These calculated values have been blurred a little, so none is exact

approximate hybrid DFT (HSE06) predicts that the Si_{Al}–Hᵢ complex in sapphire (Al₂O₃) has a binding energy Eb (Si_{Al}× + Hᵢ′ ⇌ (Si_{Al}–Hᵢ)′, energy cost of separating the pair) of 1.97 eV.